Output of a DFT surrogate (not simulated directly)

Compound & Space group & Method & Result \\
\hline
Rb5AgBi2 & R-3m & ML-r²SCAN+rVV10 shifted to the HSE06 gap & long-wavelength Δn 0.52 \\
TbRbTe2 & R-3m & ML-r²SCAN+rVV10 shifted to the HSE06 gap & threshold energy for direct absorption of 1 per micrometer 2.89 eV \\